Estimates, from a fitted model

# ML-estimated C11 [GPa]; ML-estimated Young's modulus E [gigapascals]
Dy0.08Zr0.92C0.96 (Fm-3m): 440 369
Tl2Hg3O6: 120 49.8
Ni54Fe23Al23: 180 168
AgTaO2.76S0.24 (R-3c): 280 187
Nb0.6Ta0.4B1.99: 607 543
Nb2Fe: 300 213
Tb2Ga8Pd: 140 114
Sb0.9P0.1: 90 60
Zr2NiSn8: 140 113
Zr0.69Ti0.31: 140 95
ZnCo: 190 161
ZnInBiS4: 65 56
NbTiMo: 260 152
Ti3Sb7: 170 128
Cd2Sn (Fm-3m): 65 41.8
KCsF2: 57 35.0